## Re2VTiTa4 (Fmm2)
ML-r²SCAN results
predicted energy band gap: 0.00 eV

## Gd2Eu4H9F4 (Pnma)
ML-GGA-PBEsol results
electrical resistivity at 300 K: 78 uOhm cm

## Sn2Au3Ag2 (P63mc)
ML-r²SCAN results
plasma frequency ωp: 5.42 eV

## AlNbRh2 (101) surface (I4/mmm)
ML-r²SCAN results
WF: 4.63 eV

## Ti4CuZnN2 (P-6m2)
ML-r²SCAN results
predicted energy band gap: 0.00 eV

## half-Heusler BiPdHo, Sn_{Bi}
ML-HSE results
remark: further charges may be stable; 4f levels left out
(0/-) CTL above the VBM: 0.01 eV

## Co2Si-type Ni2Si (100)/Cu (111) interface
ML-r2SCAN+rVV10 results
remark: this method failed a lab check
work of separation W_sep: 3.25 J m⁻²

## orthorhombic Ag2SiO3 (001) covered by cubic Mo3Ga (100)
ML-r2SCAN+rVV10 with HSE06 band edges results
remark: this method failed a lab check
Ec − EF at the interface: 0.38 eV

## non-crystalline Si-Al-O-N (cation ratio Si:Al = 51:49, N/(N+O) = 0.3)
ML-r2SCAN+rVV10 results
remark: a learned potential made the glass
ΔEf: -2.44 eV per atom

## Mo2HoRbO8 (Pmmn)
ML-r²SCAN results
remark: without LO-TO splitting
highest Γ-point phonon frequency: 972 cm⁻¹

## In0.25Al0.1875Ga0.5625As/GaAs heterojunction on a (001) AlP substrate
ML-HSE06 + spin-orbit coupling results
remark: this method failed a lab check
valence-band edge of In0.25Al0.1875Ga0.5625As above that of GaAs: 0.00 eV

## BaO-terminated cubic perovskite-type BaZrO3 (001)/Ag (001) interface
ML-r2SCAN+rVV10 results
remark: this method failed a lab check
work of separation W_sep: 0.64 J m⁻²

## RhGeRuO6 (110) surface (P42nm)
ML-GGA-PBEsol results
γ_surf: 1.29 J m⁻²

## Zn2ZrY3 (101) surface (P4/mmm)
ML-RPBE results
RPBE adsorption energy of H: -0.83 eV

## Zn3Be4PtAs5 (105) surface (Imm2)
ML-r²SCAN results
γ_surf: 0.63 J m⁻²

## ZrLa3K3O8 (R-3m)
ML-r²SCAN results
conduction-band effective mass: 0.84 m_e

## LiHf8C5Bi4H2 (111) surface (P2/m)
ML-r²SCAN results
WF: 3.78 eV

## 1L-ZrS3 supported on Tl (0001)
ML-r2SCAN+rVV10 with HSE06 band edges results
remark: this method failed a lab check
Ec − EF at the interface: 0.04 eV

## SnNb2O6 (C2/c), O migration by the vacancy mechanism, charge: -2, path: the easiest
ML-HSE06 on a learned potential's paths results
migration barrier: 0.85 eV

## titanium(IV) oxide (TiO2) (I41/amd), Al_{Ti}
ML-r²SCAN results
remark: further charges may be stable
(0/-) CTL above the VBM: 0.70 eV

## LaTh2V4C4 (P1)
ML-r²SCAN results
enthalpy of formation: -0.40 eV per atom

## Ir3Co (112) surface (I4/mmm)
ML-r²SCAN results
WF: 5.32 eV

## SbS5 (P21/c)
ML-r2SCAN and r2SCAN+rVV10 results
static dielectric constant ε0: 12.0

## OsTb6I10 (001) surface (P-1)
ML-r2SCAN+rVV10 results
WF: 3.80 eV